Estimated by a model fitted to DFT

When Pm-3m TiRe(100) on R-3m RbNdS2(0001) is calculated with surrogate r2SCAN+rVV10 (remark: this method failed a lab check: work of separation), the work of separation per unit area is 0.48 J m-2.

When the hexagonal LiPd(10-10)/rhombohedral potassium nitrate (11-20) interface is calculated with surrogate r2SCAN+rVV10 (remark: this method failed a lab check: work of separation), the work of separation per unit area is 0.66 J m-2.

When the hexagonal Al₅C₃N(0001)/hexagonal barium aluminate (0001) interface is calculated with surrogate r2SCAN+rVV10, the work of separation per unit area is 1.58 J m-2.

We ran surrogate r2SCAN+rVV10 on Fm-3m InTe(111) on Pm-3m Ba3SnO(111) and found that its work of separation per unit area is 1.59 J m-2.

We ran surrogate r2SCAN+rVV10 on the orthorhombic zirconium monogermanide (001)/cubic yttrium dihydride (111) interface and found that its work of separation per unit area is 1.58 J m-2.

We ran surrogate r2SCAN+rVV10 on the orthorhombic scandium monogermanide (010)/tetragonal barium orthoplumbate (112) interface (remark: this method failed a lab check: work of separation) and found that its work of separation per unit area is 2.77 J m-2.

We ran surrogate r2SCAN+rVV10 on the hexagonal yttrium diboride (10-11)/tetragonal Ba₄Sb₂O(001) interface (remark: this method failed a lab check: work of separation) and found that its work of separation per unit area is 1.03 J m-2.

When the trigonal tantalum hemicarbide (10-10)/cubic NdCd(110) interface is calculated with surrogate r2SCAN+rVV10, the work of separation per unit area is 3.16 J m-2.